Estimated by a model fitted to DFT

| compound | theory | ideal work of separation (W_sep) [J/m²] |
|---|---|---|
| hexagonal Ru₂B₃ (101̄2) on an orthorhombic Y₃Ge₅ (010) substrate | surrogate r2SCAN+rVV10 | 3.37 |
| tetragonal Hf₃Te₂ (001) on a hexagonal MoC (101̄0) substrate | surrogate r2SCAN+rVV10 | 0.55 |